* MnW on top of a-Al2O3, interfacial oxygen 2 nm⁻²: ML-r²SCAN (remark: a learned potential made the glass; this method failed a lab check) effective work function 4.30 eV
* R-3m CaCN2 (11-20) on a Cmcm SnSe (111) substrate, coincidence cell 2: ML-r²SCAN+rVV10 with HSE06 band edges valence offset (film less substrate) -1.74 eV
* TaRh9Sn2 (space group P4/m): ML-r²SCAN bulk modulus 242 GPa
* orthorhombic YHfSc4Zn2Co3 (space group Immm, No. 71): ML-r²SCAN bulk modulus 87 GPa